ML estimates for real and hypothetical materials

The (102) surface of Ba2C3 (I-42m) was studied in an ML model of the study of adsorption in HSE06 (starting from r2SCAN's structures), where its adsorption energy of O by HSE06 equals -0.61 eV.
Hf26.3Ti5.4La2O66.3 glass was studied in ML-r2SCAN+rVV10 (remark: a learned potential made the glass), where its Young's modulus equals 140 GPa.
PtSn2 on c-BN(001) was studied in ML-r2SCAN with HSE06 band edges (remark: this method failed a lab check), where its electron barrier equals 3.17 eV.
Within ML-DFT-r2SCAN, Ba5Bi6As6O23 (R-3c) is found to have a mean electron effective mass of 1.79 m_e.
Within ML-DFT-r2SCAN, S in Cu at 600 K is found to have a free energy of segregation to grain boundaries of -0.98 eV.
Within ML-DD-RSH-CAM, the H interstitial in TlYTe2 (R-3m) (remark: further charges may be stable) is found to have a transition level above valence band (0/-1) of 0.07 eV.
LaHf6N9 (P-31m) was studied in ML-DFT-r2SCAN, where its hole mass equals 0.90 m_e.
Rb2AuP (Cmcm) was studied in ML-DFT-r2SCAN, where its shear modulus equals 9.8 GPa.
The (001) surface of Ga2AlPS3 (Cm) was studied in ML-r2SCAN+rVV10, where its surface energy equals 0.65 J/m2.
SrTiGeO5 (C2/c) was studied in ML-DFT-r2SCAN, where its electronic permittivity by r2SCAN equals 4.30.
Sc2CN (Cmcm) was studied in ML-DFT-r2SCAN, where its plasma frequency equals 3.17 eV.
P at the Ge position in TiPtGe (F-43m) was studied in ML-r2SCAN with HSE06 band edges (remark: further charges may be stable), where its transition level above valence band (+1/0) equals 1.56 eV.
Within ML-r2SCAN+rVV10, Ba2BiSb (Amm2) is found to have a formation energy of -1.12 eV/atom.
Within an ML model of a dielectric-dependent hybrid + spin-orbit coupling, the interface of KTa0.5Nb0.5O3 with NaSbO3 on a (001) PbSnO3 substrate (remark: this method failed a lab check) is found to have an electron barrier from the first layer into the second of -1.08 eV.
ordered RaZnBr0.5Cl5.5 (P-1) was studied in ML-r2SCAN+rVV10, where its static dielectric constant equals 8.2.
CaTaVIr2 (P-3m1) was studied in ML-DFT-r2SCAN, where its formation energy equals -0.55 eV/atom.